Surrogate-model predictions

Task: estimate the estimated r2SCAN+rVV10 result for orthorhombic chromium tetraboride (101)/tetragonal Ba2HfS4(001) (remark: this method failed a lab check: work of separation).
Answer: work of separation W_sep 0.9 J/m²

Q: What does estimated r2SCAN+rVV10 give for hexagonal NbAu2(10-10)/hexagonal strontium(0001)?
A: The work of separation W_sep is 2.6 J/m².

Q: What does estimated r2SCAN+rVV10 give for cubic iron rhodium (110)/cubic scandium trialuminide (100)?
A: The work of separation W_sep is 3.7 J/m².

Task: estimate the estimated r2SCAN+rVV10 result for tetragonal tin(100)/monoclinic niobium diarsenide (20-1).
Answer: work of separation W_sep 1.4 J/m²